Estimated by a model fitted to DFT

estimated HSE06 gives interstitial F next to interstitial Li in zinc-blende GaSb a binding energy (positive if they attract) (Fermi level at the conduction band's bottom) of 0.46 eV. ML-predicted HSE06 gives B on Ga's site next to interstitial Cl in wurtzite GaN a binding energy (positive if they attract) (B_Ga(0) + Cl_i(-1) → B_Ga–Cl_i(-1)) of 1.03 eV. ML-estimated HSE06 gives a Sc_i interstitial beside Zn at a Sc site in bixbyite Sc2O3 a binding energy (positive if they attract) (Zn_Sc(0) + Sc_i(+3) → Zn_Sc–Sc_i(+3)) of 1.01 eV. ML-estimated HSE06 predicts that one C atom in place of a host O atom next to C occupying one O site in B4 ZnO has a charge-conserving binding energy for C_O(-1) + C_O(0) → C_O–C_O(-1) of 1.18 eV. surrogate HSE06 predicts that a complex of a Si atom occupying an Al site and a Cr_i interstitial in α-Al2O3 has a binding energy associated with Si_Al(-2) + Cr_i(-1) → Si_Al–Cr_i(-3) of 1.86 eV. ML-estimated HSE06 gives Mo on Hf's site next to Ta on Hf's site in monoclinic HfO2 a binding energy (Fermi level at mid-gap) of -0.16 eV. surrogate HSE06 gives B in place of one Ge atom paired with a Zn_Ge substitution in diamond-cubic Ge (space group Fd-3m) a binding energy in the neutral charge state of -0.6 eV. ML-predicted HSE06 gives Mn substituting for Zn adjacent to a single Cd atom replacing Zn in crystalline InGaZnO4, with Ga and Zn ordered in rows a fixed-charge binding energy for Cd_Zn(0) + Mn_Zn(+2) → Cd_Zn–Mn_Zn(+2) of 0.13 eV. estimated HSE06 predicts that a Br_O substitution next to substitutional N on the O sublattice in beta-Ga2O3 (space group C2/m) has an energy gain upon Br_O(+1) + N_O(+1) → Br_O–N_O(+2) of -0.21 eV. ML-predicted HSE06 gives the Re-on-Si substitution and a vacancy left by a missing O atom side by side in hafnon, HfSiO4 a E_B (neutral) of 1.68 eV. ML-predicted HSE06 predicts that the O interstitial adjacent to Cu at an interstitial site in zinc-blende GaAs (space group F-43m) has a fixed-charge binding energy for Cu_i(+1) + O_i(0) → Cu_i–O_i(+1) of 0.25 eV. ML-HSE06 gives a Co interstitial paired with interstitial H in diamond cubic Si a binding energy of the complex formed via Co_i(+1) + H_i(-1) → Co_i–H_i(0) of 1.27 eV. ML-predicted HSE06 predicts that Re on Zr's site next to a vacancy of O in baddeleyite (ZrO2) has a binding energy (positive if they attract) (Re_Zr(0) + v_O(0) → Re_Zr–v_O(0)) of 0.86 eV. surrogate HSE06 gives Nb on La's site next to Sr on La's site in A-type La2O3 a reaction energy gain for Nb_La(-1) + Sr_La(-1) → Nb_La–Sr_La(-2) of 0.06 eV. ML-HSE06 predicts that an I_N substitution next to substitutional silicon on the nitrogen sublattice in beta-Si3N4 (space group P63/m) has a binding energy, neutral complex from neutral partners of 1.83 eV. ML-predicted HSE06 gives the 1NN complex of Sn substituting for Al with Mn at an interstitial site in wurtzite AlN (space group P63mc) a charge-conserving binding energy for Sn_Al(+1) + Mn_i(0) → Sn_Al–Mn_i(+1) of 0.29 eV.